# Neural-network predictions for known or invented materials (not first-principles results)

Compound  Symmetry  Method  Remark  Result
cubic SrZrO3 (110) on top of Ca2GeO4 (100)  -  ML-r2SCAN+rVV10 with HSE06 band edges  -  barrier height for holes going from SrZrO3 to Ca2GeO4 0.66 eV
Ga2AsSb (001)/LaOs2 interface  -  ML-DFT-r2SCAN  -  interfacial energy γ -1.11 J/m2
amorphous Hf81B19 oxide  -  ML-r2SCAN+rVV10  a learned potential made the glass  density 8.43 g/cc
rhombohedral MgZn3Fe8  No. 160  ML-DFT-r2SCAN  -  Drude plasma energy ħΩ_p 4.90 eV